- S14 Tm11 in C2/m: ML-r²SCAN V/N 22 Å^3/atom
- Rh1 Si1 Zn1 in P3̄m1: ML-r2SCAN+D4 N(E_F) 0.27 per eV per atom